Estimates, from a fitted model

For each compound: ML-estimated incompressibility [GPa]; ML-estimated highest phonon frequency [wavenumbers]; ML-estimated ΔH_f [eV/at.]; ML-estimated thermal conductivity κ [W m⁻¹ K⁻¹]
Ta0.3P0.7 178, 490, -0.68, 14.7
In1.81Ga0.19Se3 34.0, 260, -0.65, 1.08
RbEuFe4Sb4 41.5, 270, -0.34, 1.79
CsYbAsF 36.5, 310, -2.2, 1.45
CaFe3.96Co0.04Sb12 90, 250, -0.19, 1.77
Sr1.01Sn1.01Mg0.0008Fe0.0092Ge0.98O5 110, 870, -2.4, 2.85
Cu1.92Pd0.08Ga 121, 260, -0.14, 62
GaIO 29.5, 750, -1.5, 3.50